A fitted model's guesses for real and hypothetical materials (not first-principles results).

When an orthorhombic CuSi(011) slab (space group Pnma) is calculated with an ML model of the study of adsorption in HSE06+D4 (starting from r2SCAN's structures), the O adsorption energy (HSE06+D4) is -0.6 eV.

When orthorhombic BiLaSi (space group Cmcm) is calculated with ML-rev-vdW-DF2, the predicted band-gap energy is 0.0 eV.

When ML Sb₂Te₃ on a Ni(100) electrode is calculated with ML-r2SCAN+rVV10 with HSE06 band edges (remark: this method failed a lab check), the n-type Schottky barrier height is -0.2 eV.

When monoclinic CaK₂O₄Th (space group P2/m) is calculated with ML-HSE06, the predicted band-gap energy is 5.0 eV.